Estimated by a model fitted to DFT

ML-r2SCAN+rVV10 run on P4/mmm TaRu(110) grown on Fddd BaAu2P4(001) (remark: this method failed a lab check: work of separation) finished: work per unit area to separate the interface into two free surfaces = 3.39 J/m²
ML-r2SCAN+rVV10 run on Pm-3m ScPd3(110) grown on Fd-3m Y2Ti2O7(110) (remark: this method failed a lab check: work of separation) finished: work per unit area to separate the interface into two free surfaces = 1.36 J/m²